# ML estimates for real and hypothetical materials

Formula & Space group & Case & Method & Remark & Result \\
\hline
Sr$_{3}$ZrGe$_{2}$O$_{9}$ & No. 164 & - & ML-HSE06 & - & predicted band gap 4.4 eV \\
C$_{2}$H$_{10}$As$_{2}$N$_{2}$O$_{4}$ & No. 15 & neutral O monovacancy (VO), O-rich & ML-HSE06 & - & formation enthalpy 3.2 eV \\
amorphous Ge$_{10}$Sb$_{31}$Te$_{59}$ & - & - & ML-r2SCAN+rVV10 & a learned potential made the glass & formation energy per atom (E$_{form}$) 0.0 eV atom⁻¹ \\
Tl$_{6}$Ge$_{2}$O$_{6}$S & No. 11 & - & ML-r2SCAN+rVV10 & - & predicted band gap 1.8 eV \\